Compound & Space group & Method & Static permittivity \\
\hline
LaSc2O4Br & P4/mmm & ML-r2SCAN meta-GGA & 20 \\
Rb$_8$Tl$_{12}$Sn$_3$Ge$_2$S$_{20}$ & Cc & ML-r2SCAN and r2SCAN+rVV10 & 16 \\
Ge$_2$Bi$_2$Sb$_4$Te$_4$S$_7$ & P$\bar{3}$m1 & ML-r2SCAN and r2SCAN+rVV10 & 151 \\
ordered Mg$_{0.5}$Cd$_{0.5}$Se & R3m & ML-r2SCAN and r2SCAN+rVV10 & 8 \\
Na$_5$YW$_4$O$_{16}$ & P2/m & ML-r2SCANh & 9 \\
Fe$_5$Si$_3$O$_{12}$ & Cc & ML-r2SCAN+U and HSE06 & 12 \\
Li$_2$CdSiO$_4$ & I$\bar{4}$2m & ML-r2SCAN meta-GGA & 8 \\
Be$_2$NCl & R$\bar{3}$m & ML-r2SCAN meta-GGA & 7 \\
Rb$_3$Cr(OH)$_6$ & I4/mmm & ML-r2SCAN+U and HSE06 & 8 \\
Ca3CdSi6Se2S4 & C2 & ML-r2SCAN meta-GGA & 16 \\
AgCaFeF$_6$ & C2/c & ML-r2SCAN+U and HSE06 & 7 \\
BaIn2SnSe6 & P1 & ML-r2SCAN and r2SCAN+rVV10 & 14 \\